Surrogate-model predictions

| Compound | Case | Functional | Pair binding energy ((Mg(Hf)–P(O)) (q = +3) from Mg(Hf) (q = -2) + P(O) (q = +5), positive means attraction) [eV] |
|---|---|---|---|
| ferroelectric orthorhombic hafnia | pair made of phosphorus on the oxygen site and magnesium on the hafnium site | ML-estimated HSE06 | 3.67 |